Learned estimates of DFT results for real and hypothetical materials

[ML-r²SCAN+U] Mg₃Ti₄(PO₄)₆ (space group P1̄, no. 2): average sound velocity = 4.80 km/s
[ML-r²SCAN+U] NiMnIn₂O₆ (space group R3, no. 146): average sound velocity = 3.92 km/s
[ML-r2SCAN] Hg2PO3F (space group Ibam): average sound velocity = 1.65 km/s
[ML-r2SCAN] Sr₄In (space group Pm3̄m, no. 221): average sound velocity = 1.96 km/s
[ML-r2SCAN] SmGdSe₃ (space group Pnma, no. 62): average sound velocity = 2.48 km/s
[ML-r²SCAN+rVV10] Cu₁₅SiAs₆Pb₂ (space group Cmcm, no. 63): average sound velocity = 2.29 km/s
[ML-r2SCAN] Sc5SrGa4 (space group P4/mmm): average sound velocity = 2.99 km/s
[ML-r2SCAN] ScMg2Fe3 (space group P4/mmm): average sound velocity = 2.97 km/s